Machine-learned estimates follow: all values approximate what the named method would give, and none is a calculation or measurement. Some random noise has been added.

The short answer is that the ML-estimated HSE06 hybrid DFT binding energy (neutral defects, positive = bound) for C_O–Hf_i in alpha-aluminum(III) oxide is 7.6 eV.
At the ML-estimated r2SCAN meta-GGA level, the segregation energy (final minus initial energy as the dopant leaves the semiconductor interior for the best interface site) for one Pd atom in an interstitial position at the interface of Si(110) with an overlayer of CoSi (FeSi type) (remark: an idealized interface) is -2.0 eV.
The binding energy (neutral pair relative to its separate neutral parts, positive if bound) obtained with ML-estimated HSE06 hybrid DFT for the first-neighbour pair formed by an added Cr atom on top of the layer and a single Au adatom in 1L WSe2 is about 1.8 eV.
Using ML-estimated r2SCAN meta-GGA, we find that the solute segregation energy (energy with the dopant at its preferred interface site less that with it in the semiconductor) for one P atom in place of a host Ge atom at the interface of Ge(111) with an overlayer of PtGa2 (remark: an idealized interface) is about -1.64 eV.
System: the interface between TiN(001) and quartz-type SiO2(0001) containing Cl at a coverage of 0.29 ML (remark: not checked against measurements); functional: ML-estimated r2SCAN meta-GGA; relaxed work of separation: 0.0 J m⁻².
With the ML-estimated r2SCAN meta-GGA functional, the relaxed separation energy per unit area for Al3Sc(111) deposited over C at 2.1 atoms per nm² on TiSi(001) (remark: not checked against measurements) works out to 2.25 J m⁻².
The ML-estimated r2SCAN+rVV10 result for the interfacial work of separation of Ta(110) deposited over B at 12.1 atoms per nm² on Sr-terminated SrHfO3(101) (remark: this method failed a lab check: a work of adhesion's change between two substrates) is 1.6 J m⁻².
Note on the (Pd_Ge–Liᵢ) defect complex in diamond-cubic Ge: binding energy (neutral pair from neutral constituents, > 0 is attractive) with ML-estimated HSE06 hybrid DFT is 1.1 eV.
If you need the Eb (neutral pair from neutral constituents, positive if bound) for La on Zn's site next to interstitial O in zinc-blende ZnSe (F-43m), ML-estimated HSE06 hybrid DFT gives 2.7 eV.
Note on N at an interstitial site at the buried interface of Bi (arsenic type)-covered Si(111) (remark: an idealized interface): dopant segregation energy with ML-estimated r2SCAN meta-GGA is -0.5 eV.
Density functional theory with ML-estimated r2SCAN meta-GGA puts the relaxed work of separation (cost per unit area of detaching the film, with the impurity on the more favourable face) for an interface holding 11.3 atoms of O per square nanometre between Mo(110) and TaN-terminated Ta2N(10-11) (remark: not checked against measurements) at 1.95 J m⁻².
Next is NaF(001) coated with Ir(001), with a sheet density of 9.6e14 H atoms per cm² at the boundary (remark: not checked against measurements), where ML-estimated r2SCAN meta-GGA puts the relaxed work of separation (cost per unit area of detaching the film, with the impurity on the more favourable face) at 0.09 J m⁻².
Here the trapping energy (energy released when the neutral cluster binds one more neutral interstitial) for a vacancy decorated with four P on adjacent substitutional sites in silicon with an interstitial Ni atom attached is given by ML-estimated HSE06 hybrid DFT as 2.9 eV.
The ML-estimated HSE06 hybrid DFT data give the cumulative binding energy for the SeSn2V complex in α-Ge (remark: all defects neutral) as about 3.0 eV.
When the Ti_i defect at an interface site in the Ta5Sb4 (relaxed from COD 2008329)/Ge(111) stack (remark: an idealized interface) is treated with ML-estimated r2SCAN meta-GGA, the interface segregation energy is -3.1 eV.
Applied to Sb(0001) deposited over N at 8.4 atoms per nm² on CoSi(001) (remark: not checked against measurements), ML-estimated r2SCAN meta-GGA gives the relaxed separation work (lower of the values for leaving the impurity on the film or on the substrate) as 0.21 J m⁻².
When a defect pair of a Zn-on-N substitution and a vanadium-on-Si substitution in sinoite (Si2N2O) is treated with ML-estimated HSE06 hybrid DFT, the complex binding energy for neutral pair from neutral constituents (isolated defects minus complex) is about 5.22 eV.
Applied to Tl(0001)/Si2N2O(110) with a sheet density of 3.0e14 O atoms per cm² between film and substrate (remark: not checked against measurements), ML-estimated r2SCAN meta-GGA gives the film-substrate work of separation (including relaxation, with the impurity remaining on the surface where it is more stable) as 1.9 J m⁻².
